Estimated by a model fitted to DFT

| Compound | Space group | System | Functional | Result |
|---|---|---|---|---|
| YOF | R-3m | Ta interstitial in charge state +5, rhombohedral | ML-estimated HSE06 | rate-limiting migration barrier 2.28 eV |
| In2O3 | Ia-3 | migration of interstitial strontium, bixbyite, charge +2 | ML-r2SCAN | activation energy for migration 1.6 eV |
| AlN | - | Bi_i [+5], wurtzite | surrogate HSE06 | migration barrier 3.08 eV |
| rhombohedral LiTaO3 | - | As on O moving with a neighbouring V_O [-1] | ML-r2SCAN | migration energy 3.63 eV |